Within ML-r2SCAN+rVV10, amorphous Ge43S35Si22 (remark: a learned potential made the glass) is found to have a formation energy of -0.2 eV/atom. Within ML-r2SCAN+rVV10, barium phosphorus yttrium oxide glass (Ba0.76P0.17Y0.07O1.29) (remark: a learned potential made the glass) is found to have a formation energy of -3.1 eV/atom. Within ML-r2SCAN+rVV10, silicon tellurium gallium oxide glass (Si0.66Te0.2Ga0.14O1.93) (remark: a learned potential made the glass) is found to have a formation energy of -2.5 eV/atom. NbMgSiON glass (19.9 at.% Nb, 12.4 at.% Mg, 3.2 at.% Si, 56.8 at.% O and 7.7 at.% N) was studied in ML-r2SCAN+rVV10 (remark: a learned potential made the glass), where its formation energy equals -2.7 eV/atom. Within ML-r2SCAN+rVV10, Hf-Te-Se-Ga glass (24 at.% Te, 19 at.% Se and 11 at.% Ga, balance Hf) (remark: a learned potential made the glass) is found to have a formation energy of -0.7 eV/atom. amorphous Al45In36Te19 was studied in ML-r2SCAN+rVV10 (remark: a learned potential made the glass), where its formation energy equals -0.1 eV/atom. tantalum hafnium oxide glass (Ta0.93Hf0.07O2.465) was studied in ML-r2SCAN+rVV10 (remark: a learned potential made the glass), where its formation energy equals -3.1 eV/atom. hafnium tantalum niobium oxide glass (Hf0.6Ta0.33Nb0.07O2.2) was studied in ML-r2SCAN+rVV10 (remark: a learned potential made the glass), where its formation energy equals -3.4 eV/atom. Se-Ga-Si glass (31 at.% Ga and 13 at.% Si, balance Se) was studied in ML-r2SCAN+rVV10 (remark: a learned potential made the glass), where its formation energy equals -0.5 eV/atom. amorphous Sb35As14Te51 was studied in ML-r2SCAN+rVV10 (remark: a learned potential made the glass), where its formation energy equals 0.0 eV/atom. Within ML-r2SCAN+rVV10, zirconium aluminum scandium oxide glass (Zr0.52Al0.36Sc0.12O1.76) (remark: a learned potential made the glass) is found to have a formation energy of -3.5 eV/atom. Ni-N-Al glass (24 at.% N and 12 at.% Al, balance Ni) was studied in ML-r2SCAN (remark: a learned potential made the glass), where its formation energy equals -0.1 eV/atom. amorphous In55Sb30P8Si7 oxide was studied in ML-r2SCAN+rVV10 (remark: a learned potential made the glass), where its formation energy equals -1.9 eV/atom. amorphous Co56Ni15B9Ge20 was studied in ML-r2SCAN (remark: a learned potential made the glass), where its formation energy equals 0.0 eV/atom. amorphous Sb35Ti12Se26Te27 was studied in ML-r2SCAN+rVV10 (remark: a learned potential made the glass), where its formation energy equals -0.3 eV/atom. Within ML-r2SCAN+rVV10, hafnium tantalum phosphorus oxide glass (Hf0.52Ta0.37P0.11O2.24) (remark: a learned potential made the glass) is found to have a formation energy of -3.3 eV/atom. TaTiCaON glass (27.9 at.% Ta, 3.7 at.% Ti, 2.4 at.% Ca, 38.2 at.% O and 27.7 at.% N) was studied in ML-r2SCAN+rVV10 (remark: a learned potential made the glass), where its formation energy equals -2.3 eV/atom. non-crystalline Mo-Fe-Y (35 at.% Fe and 13 at.% Y, balance Mo) was studied in ML-r2SCAN (remark: a learned potential made the glass), where its formation energy equals 0.3 eV/atom. Within ML-r2SCAN+rVV10, Si0.603C0.397:H glass (32 at.% H, mass density 1.929 g cm⁻³) (remark: a learned potential made the glass) is found to have a formation energy of 0.1 eV/atom. Se-Ti-As glass (40 at.% Ti and 15 at.% As, balance Se) was studied in ML-r2SCAN+rVV10 (remark: a learned potential made the glass), where its formation energy equals -0.9 eV/atom. Within ML-r2SCAN, non-crystalline Mo-Ni-P (19 at.% Ni and 7 at.% P, balance Mo) (remark: a learned potential made the glass) is found to have a formation energy of 0.1 eV/atom. Within ML-r2SCAN+rVV10, HfBiON glass (27.7 at.% Hf, 9.2 at.% Bi, 51.1 at.% O and 12 at.% N) (remark: a learned potential made the glass) is found to have a formation energy of -2.9 eV/atom. amorphous Sn25Si30Se18Te27 was studied in ML-r2SCAN+rVV10 (remark: a learned potential made the glass), where its formation energy equals -0.1 eV/atom. silicon zinc lanthanum oxide glass (Si0.68Zn0.17La0.15O1.755) was studied in ML-r2SCAN+rVV10 (remark: a learned potential made the glass), where its formation energy equals -2.9 eV/atom. Within ML-r2SCAN+rVV10, amorphous Ni75Si14Ca11 oxide (remark: a learned potential made the glass) is found to have a formation energy of -2.0 eV/atom. Within ML-r2SCAN+rVV10, Si-As-Te glass (33 at.% As and 23 at.% Te, balance Si) (remark: a learned potential made the glass) is found to have a formation energy of 0.1 eV/atom. SiC2.03 glass (mass density 2.608 g cm⁻³) was studied in ML-r2SCAN+rVV10 (remark: a learned potential made the glass), where its formation energy equals 0.5 eV/atom. Within ML-r2SCAN+rVV10, aluminum titanium oxide glass (Al0.7Ti0.3O1.65) (remark: a learned potential made the glass) is found to have a formation energy of -3.2 eV/atom. silicon boron magnesium oxide glass (Si0.88B0.07Mg0.05O1.915) was studied in ML-r2SCAN+rVV10 (remark: a learned potential made the glass), where its formation energy equals -2.9 eV/atom. Within ML-r2SCAN+rVV10, zinc hafnium tin indium oxide glass (Zn0.49Hf0.23Sn0.21In0.07O1.475) (remark: a learned potential made the glass) is found to have a formation energy of -2.2 eV/atom. calcium silicon oxide glass (Ca0.86Si0.14O1.14) was studied in ML-r2SCAN+rVV10 (remark: a learned potential made the glass), where its formation energy equals -3.1 eV/atom. Within ML-r2SCAN+rVV10, SiAlBON glass (28.4 at.% Si, 6.7 at.% Al, 4.3 at.% B, 34.5 at.% O and 26 at.% N) (remark: a learned potential made the glass) is found to have a formation energy of -2.1 eV/atom.